Properties predicted by machine learning for materials that may not exist (not calculations).

According to ML-DFT-r2SCAN, Ge1 S10 Si1 Sr4 Zn2 in Cm has an atomisation energy per atom of 4.21 eV atom⁻¹.